Neural-network predictions for known or invented materials.

compound, method, remark, unrelaxed work of separation [J/m²]
Zr3Be on amorphous Al2O3, ML-r2SCAN meta-GGA, a learned potential made the glass, 3.59
largely disordered BeMg–amorphous ZrO₂ interface, ML-r2SCAN meta-GGA, a learned potential made the glass, 2.96
crystalline Ni3Ti on amorphous Al2O3, ML-r2SCAN meta-GGA, a learned potential made the glass, 2.98
Nb₃Al–amorphous HfO₂ interface, ML-r2SCAN meta-GGA, a learned potential made the glass, 2.47
Bi₃Co–amorphous ZrO₂ interface, ML-r2SCAN meta-GGA, a learned potential made the glass, 0.16
Sr3Nb on amorphous ZrO2 with 4.5 O/nm² between them, ML-r2SCAN meta-GGA, a learned potential made the glass, 3.34
"Y₃Mo–amorphous Al₂O₃ interface, interfacial oxygen 4.5 nm⁻²", ML-r2SCAN meta-GGA, a learned potential made the glass, 3.23
LuSc–amorphous Al₂O₃ interface, ML-r2SCAN meta-GGA, a learned potential made the glass, 4.55